These calculated values have been blurred a little, so none is exact

approximate HSE06 gives a manganese atom at an interstitial site beside gold in place of one silicon atom in silicon (remark: Au_Si–Mn_i(+2) may not be converged; at or just beyond a band edge in HSE06) an energy of the +2/+1 transition above the valence band top of 0.59 eV.
approximate r2SCAN predicts that interstitial K atoms in charge state +1 in HfO2 (space group Pca21) (polar orthorhombic) has a migration enthalpy (along [1 0 0]) of 1.65 eV.